At the ML-hybrid DFT (HSE06) level, BaCu(TeO3)2 (C2/c, #15) shows an optical refractive index of 1.8.

According to ML-r2SCAN, of the electrons alone, at long wavelengths, Sc2Si4O11 (C2/c, #15) has an optical refractive index of 1.7.

According to ML-r2SCANh, of the electrons alone, at long wavelengths, K3Nb3O6(BO3)2 (P-62m, #189) has an optical refractive index of 2.0.

At the ML-hybrid DFT (HSE06) level, BePb7O8 (Pmn21, #31) shows an optical refractive index of 2.3.

According to ML-hybrid DFT (HSE06), TiS2 (P-3m1, #164) has an optical refractive index of 3.6.

At the ML-r2SCAN and r2SCAN+rVV10 level, Sc2S3 (P21/m, #11) shows an optical refractive index of 2.6.

According to ML-hybrid DFT (HSE06), LaSiN3 (P1, #1) has an optical refractive index of 2.4.

At the ML-r2SCAN and r2SCAN+rVV10 level, Sn2(GaF4)F3 (Pnma, #62) shows an optical refractive index of 1.7.

According to ML-hybrid DFT (HSE06), In2FeSbMo2O12 (P42nm, #102) has an optical refractive index of 2.3.

At the ML-hybrid DFT (HSE06) level, AgIrS4 (I41/a, #88) shows an optical refractive index of 3.2.

At the ML-r2SCAN, of the electrons alone, at long wavelengths level, KZnPO4 (P21, #4) shows an optical refractive index of 1.57.

At the ML-hybrid DFT (HSE06) level, Ge8H20Br2CoO6 (P-1, #2) shows an optical refractive index of 1.7.

According to ML-r2SCAN, of the electrons alone, at long wavelengths, ordered K0.5Na0.5SnCl3 (R3, #146) has an optical refractive index of 1.8.

According to ML-HSE06, of the electrons alone, at long wavelengths, AlNbO4 (C2/m, #12) has an optical refractive index of 1.9.

According to ML-DFT (r2SCAN), BaDy4In4O13 (P-1, #2) has an optical refractive index of 2.1.

According to ML-DFT (r2SCAN), In4Ti3O12 (P1) has an optical refractive index of 2.3.